crystal & symmetry & method & phonon contribution to the Helmholtz free energy (T = 50 K) [meV per atom] \\
\hline
In2Cu6IrO12 & P-1 & ML-r2SCAN meta-GGA & 62.3 \\
Sr4Sb2Te & I-42d, tetragonal & ML-r2SCAN+rVV10 & 16.8 \\
TbI2F & C2/c, monoclinic & ML-r2SCAN meta-GGA & 22.8 \\
Cu3BiCd2O6 & C2/m, monoclinic & ML-r2SCAN meta-GGA & 50.4 \\